Surrogate-model predictions

Hf (0001) in contact with Mo-terminated Mo₂B (001) (CuAl2 type) was studied in ML-r²SCAN+rVV10 (remark: this method has passed no lab check, and failed one on pairs that react), where its work of separation equals 4.75 J m⁻².

FeRh (100) grown on MoP₂ (010) was studied in ML-r²SCAN+rVV10, where its work of separation equals 3.4 J m⁻².

Within ML-r²SCAN+rVV10, KAuO₂ (011) grown on V₂MoO₈ (010) is found to have a work of separation of 0.98 J m⁻².

Within ML-r²SCAN+rVV10, Cd (0001) in contact with Si-terminated La₂SiO₅ (010) (X1 oxyorthosilicate type) (remark: this method failed a lab check: a work of adhesion's change between two substrates) is found to have a work of separation of 0.43 J m⁻².